Machine-learning estimates for materials that may not exist (not simulated directly).

We ran ML-DFT-r2SCAN on the Ni5Ga3/InGaAs2(001) contact and found that its interface energy is 1.02 J/m^2. We ran ML-DFT-r2SCAN on the WC/ZnS(001) contact and found that its interface energy is 2.38 J/m^2. We ran ML-DFT-r2SCAN on the ZrBi/AlGaN2(10-10) contact and found that its interface energy is 0.20 J/m^2. When the Sc5Si3/ZnSe(110) contact is calculated with ML-DFT-r2SCAN, the interface energy is -0.91 J/m^2. When the WSi2/α-Ga2O3(11-20) contact is calculated with ML-DFT-r2SCAN, the interface energy is -0.38 J/m^2. We ran ML-DFT-r2SCAN on the Ca3Si/Ga2AsP(001) contact and found that its interface energy is -1.41 J/m^2. We ran ML-DFT-r2SCAN on the TaZr2/Si(110) contact and found that its interface energy is -1.01 J/m^2. When Nb4N5 on c-BN(110) is calculated with ML-DFT-r2SCAN, the interface energy is 3.82 J/m^2.